crystal & method & remark & estimated Tauc gap energy ET [eV] \\
\hline
amorphous BZnTiOx (B:Zn:Ti = 45:34:21) & ML-r2SCAN with HSE06's shift & a learned potential made the glass; this method failed a lab check & 4.32 \\
amorphous Si64B19Fe17 oxynitride with 14% N & ML-r2SCAN with HSE06's shift & a learned potential made the glass; this method failed a lab check & 4.79 \\
glassy silicon lithium boron oxide (Si0.72Li0.15B0.13O1.71) & ML-r2SCAN with HSE06's shift & a learned potential made the glass; this method failed a lab check & 7.50 \\
amorphous Ti58Ta36Si6 oxide & ML-r2SCAN with HSE06's shift & a learned potential made the glass; this method failed a lab check & 4.21 \\